Formula	Symmetry	System	Theory	Remark	Result
thorium dioxide (110)/Bi2MoO6(120) interface	-	-	ML-r2SCAN+rVV10	this method failed a lab check	ideal work of separation 1.24 J/m²
amorphous W42Al18Zr27Ta13	-	-	ML-r²SCAN	a learned potential made the glass	E_form 0.12 eV atom⁻¹
O6ScSr2Ta	P21/c	-	ML-r2SCANh	-	high-frequency dielectric constant 4.10
non-crystalline TiLaOxNy (Ti:La = 65:35, O:N = 58:42)	-	-	ML-r2SCAN+rVV10	a learned potential made the glass	elastic modulus (E) 114 GPa
BGa15N16	Pmna	at 300 K	ML-r²SCAN	-	lattice contribution to thermal conductivity in the isotopically pure limit 62 W/m·K
MgGeN2	Cm	Ge migration by the vacancy mechanism, charge: 2, path: the easiest	ML-r2SCAN on a learned potential's paths	-	Em 1.62 eV
AgCuSiTe4Zn	I-4	vacant tellurium site (Va_Te)	ML-DD-RSH-CAM	further charges may be stable	acceptor ionization energy (−/0) 0.88 eV
aluminum nitride (10-10) covered by Ti3Ga	-	-	ML-r2SCAN with HSE06 band edges	this method failed a lab check	ΦBn 2.28 eV
β-B2HfO5	-	-	ML-r²SCAN	-	bulk elastic modulus 237 GPa
non-crystalline Si0.7La0.21Lu0.09O1.85	-	-	ML-r2SCAN with HSE06's shift	a learned potential made the glass; this method failed a lab check	predicted Tauc band gap 6.53 eV
P63/m Si3N4(10-10) on Fm-3m Fe3Al(100), fit 2	-	-	ML-r2SCAN+rVV10	this method failed a lab check	ideal work of separation 3.25 J/m²
GeHf2N8S4	P-43m	at 300 K	ML-r²SCAN	-	lattice contribution to thermal conductivity in the isotopically pure limit 3.6 W/m·K
amorphous Ti90Si10 oxynitride with 12% N	-	-	ML-r2SCAN+rVV10	a learned potential made the glass	elastic modulus (E) 130 GPa
Ge3Hf4Si	Pmm2	-	ML-r²SCAN	-	predicted energy gap 0.00 eV
indium phosphide/Si0.9Ca0.1O1.9 interface	-	-	ML-r2SCAN with hybrid band edges	a learned potential made the glass; this method failed a lab check	electron injection barrier 4.15 eV
As2BaCaO8	P21/c	(100) facet, from the bulk band edges	ML-HSE06	-	ionisation energy 7.72 eV
C18H17BrO4	P-1	(010) facet	ML-r2SCAN+rVV10	-	ionisation energy 5.34 eV
O7Ra3Zr2	I4/mmm	-	ML-r2SCAN+rVV10	-	shear modulus 67 GPa
Hg2MgS3	Cmc21	S on Hg's site	ML-r2SCAN with HSE06 band edges	further charges may be stable	(0/+) CTL above the VBM 0.72 eV
RbErO2(10-14)/germanium(111) interface	-	-	ML-r2SCAN+rVV10	this method failed a lab check	ideal work of separation 0.92 J/m²
Al5Mg2Rh3	C2/c	-	ML-r²SCAN	-	bulk elastic modulus 128 GPa
Cs3F21Na3Tl4Y	P31m	-	ML-r²SCAN	-	enthalpy of formation -2.73 eV atom⁻¹
barium cerate (010) grown on silicon diselenide (010)	-	-	ML-r2SCAN+rVV10 with HSE06 band edges	-	valence band step from SiSe2 to BaCeO3 1.21 eV
Gd2Ge4LaPt4Y	P-42m	-	ML-r²SCAN	-	bulk elastic modulus 113 GPa